Properties predicted by machine learning for materials that may not exist (not calculations):

Formula & Space group & Method & Remark & κ_min [W m⁻¹ K⁻¹] \\
\hline
Zn2Ga5Co5Ag2W & P4/nmm & ML-DFT (r2SCAN) & probably metallic, and in good metals electrons carry most of the heat & 0.94 \\
Sc4InPt2 & R-3m & ML-DFT (r2SCAN) & probably metallic, and in good metals electrons carry most of the heat & 0.625 \\
Ti3V3CrSnPd16 & R32 & ML-DFT (r2SCAN) & probably metallic, and in good metals electrons carry most of the heat & 0.92 \\
Zr2NiOsSb2 & P-4m2, #115 & ML-DFT (r2SCAN) & - & 0.826 \\
Sc2Mg16Zn & R3m & ML-DFT (r2SCAN) & probably metallic, and in good metals electrons carry most of the heat & 0.97 \\
Lu5Sr3O & I4/mcm, #140 & ML-DFT (r2SCAN) & probably metallic, and in good metals electrons carry most of the heat & 0.385 \\
YScO3 (yttrium scandate) & Ibca, #73 & ML-DFT (r2SCAN) & - & 1.56 \\
ZrRuSe & P4/nmm & ML-DFT (r2SCAN) & probably metallic, and in good metals electrons carry most of the heat & 0.745 \\
Sc4SiSe3 & Pm-3m, #221 & ML-r2SCAN+rVV10 & probably metallic, and in good metals electrons carry most of the heat & 0.98 \\
ScTa2AlW2O12 & P1, #1 & ML-DFT (r2SCAN) & - & 1.48 \\
TaPd2GeTe4 & P-3m1, #164 & ML-r2SCAN+rVV10 & probably metallic, and in good metals electrons carry most of the heat & 0.428 \\
Sc2RuGa2 & C2/m, #12 & ML-DFT (r2SCAN) & probably metallic, and in good metals electrons carry most of the heat & 0.773 \\
Nb2RuP & P2_1/m, #11 & ML-DFT (r2SCAN) & probably metallic, and in good metals electrons carry most of the heat & 1.18 \\
Y4ZrMnPd2 & I-4m2, #119 & ML-DFT (r2SCAN) & probably metallic, and in good metals electrons carry most of the heat & 0.565 \\
Rh5Al & P-62m, #189 & ML-DFT (r2SCAN) & probably metallic, and in good metals electrons carry most of the heat & 1.15 \\
Sc4RhPd3 & P4/mmm, #123 & ML-DFT (r2SCAN) & probably metallic, and in good metals electrons carry most of the heat & 0.802 \\